Values estimated by a neural network for possibly hypothetical materials:

At the ML-DFT-r2SCAN level, BaHo2Mg3MnSe8 (space group #5) (300 K) shows a phonon thermal conductivity of the isotopically pure crystal of 1.1 W m-1 K-1.
At the ML-DFT-r2SCAN level, Ba(IO3)2 (space group #147) (300 K) shows a phonon thermal conductivity of the isotopically pure crystal of 1.1 W m-1 K-1.
At the ML-DFT-r2SCAN level, Li4RuH6 (space group #167) (300 K) shows a phonon thermal conductivity of the isotopically pure crystal of 3 W m-1 K-1.
According to ML-DFT-r2SCAN, Na3PdGa3O8 (space group R-3m) has an average lattice thermal conductivity κL at room temperature without isotope scattering (Boltzmann transport equation, r2SCAN) of 9 W m-1 K-1.
According to ML-DFT-r2SCAN, BeSO3·H2O (space group P212121) (at 300 K) has a phonon thermal conductivity of the isotopically pure crystal of 2.9 W m-1 K-1.
According to ML-r2SCAN+rVV10, ordered Zn0.25Hg0.75Te (space group #121) (temperature: 300) has an average lattice thermal conductivity κL at room temperature without isotope scattering (Boltzmann transport equation, r2SCAN) of 0.6 W m-1 K-1.
According to ML-DFT-r2SCAN, Cs3BaSbZrTe3 (space group #14) (temperature: 300) has an average lattice thermal conductivity κL at room temperature without isotope scattering (Boltzmann transport equation, r2SCAN) of 0.24 W m-1 K-1.
According to ML-DFT-r2SCAN, ZnAl3GeN5 (space group #123) (300 K) has a phonon thermal conductivity of the isotopically pure crystal of 61 W m-1 K-1.
At the ML-r2SCAN+rVV10 level, Cu6HfTaTe7I (space group #8) shows an average lattice thermal conductivity κL at room temperature without isotope scattering (Boltzmann transport equation, r2SCAN) of 1.9 W m-1 K-1.
At the ML-DFT-r2SCAN level, NaCaH3 (space group Pnma) (at 300 K) shows a phonon thermal conductivity of the isotopically pure crystal of 4 W m-1 K-1.
According to ML-DFT-r2SCAN, Cu2Ti3P6TeO24 (space group #146) has an average lattice thermal conductivity κL at room temperature without isotope scattering (Boltzmann transport equation, r2SCAN) of 1.3 W m-1 K-1.
At the ML-DFT-r2SCAN level, Ba2ZnWO6 (space group #164) (300 K) shows a phonon thermal conductivity of the isotopically pure crystal of 2.9 W m-1 K-1.